Surrogate-model predictions for materials that may not exist.

We ran ML-r2SCAN+rVV10 on a neutral vacancy on the S sublattice in UBiS₄ (#10) (sulfur-rich environment) and found that its defect formation enthalpy ΔHf is 1.90 eV.

We ran ML-r2SCAN+rVV10 with HSE06 band edges on HfTe₃(001)/AlInN₂(010) [wurtzite (10-10)] (remark: this method failed a lab check) and found that its n-type SBH is 1.44 eV.

We ran ML-HSE06 on Li on the Mg site in ZnMgTeSe (#160) (remark: further charges may be stable) and found that its acceptor ionization energy (0/-) is 0.13 eV.

We ran ML-r2SCAN+U on the (0001) surface of Ba2NiTiO6 (P-3m1) (from the bulk band edges) and found that its ionization energy is 4.63 eV.